Values estimated by a neural network.

ML-DD-RSH-CAM run on MgCa₃Te₄ (R3̄m, rhombohedral), substitutional chromium on the magnesium site (remark: further charges may be stable) finished: E(+/0) - E_VBM = 0.22 eV
ML-r2SCAN+rVV10 run on Ir(111) on Ta-ended Ta2N(0001) (ε-Fe2N structure) (remark: this method failed a lab check) finished: work of separation = 6.59 J/m^2
an ML model of a dielectric-dependent hybrid with spin–orbit coupling run on PbHfₓSn₁₋ₓO₃ (x = 0.25)/SrZrO₃, strained to PbHfO₃ (001) (remark: this method failed a lab check) finished: conduction band step from PbHf₀.₂₅Sn₀.₇₅O₃ to SrZrO₃ = 1.36 eV
ML-r2SCAN+rVV10 run on VAl₂ZrNaO₈ (P2₁/m, monoclinic) finished: heat of formation = -3.08 eV/atom
ML-r2SCAN+rVV10 run on Hg₃GeO₂F₆ (P3̄m1, trigonal) finished: m_e* = 0.51 m_0
ML-r2SCAN+rVV10 run on Ga₃InP₄ (P4/m, tetragonal) (remark: without LO-TO splitting) finished: highest optical phonon frequency at Γ = 386 cm-1
ML-r2SCAN+rVV10 run on AgMg(110)/Ta-terminated ε-Fe2N-type Ta₂N(0001) (remark: this method failed a lab check) finished: work of separation = 3.26 J/m^2
ML-r2SCAN with hybrid band edges run on a-Zr₀.₈Si₀.₂O₂ on single-layer MoTe₂ (remark: a learned potential made the glass; this method failed a lab check) finished: conduction band offset (barrier for electrons) = 1.35 eV
ML-r2SCAN and r2SCAN+rVV10 run on P4S10 (P63mc) finished: electronic dielectric constant = 4.37
ML-r²SCAN run on ScGa5Al (P4/mmm) finished: heat of formation = -0.22 eV/atom
ML-r2SCAN+U+rVV10 run on WOF₃ (C2/m, monoclinic) finished: m_e* = 1.21 m_0
ML-r2SCAN+rVV10 run on Li₂AtBr (P3m1, trigonal) finished: hole eff. mass = 1.44 m_0